Values estimated by a neural network for materials that may not exist (not first-principles results):

With ML-DD-RSH-CAM, we obtain for a H_i center in tetragonal NbO(AsO4) in P4/n, tetragonal (remark: further charges may be stable) a transition level above valence band (+1/0) of 4.76 eV.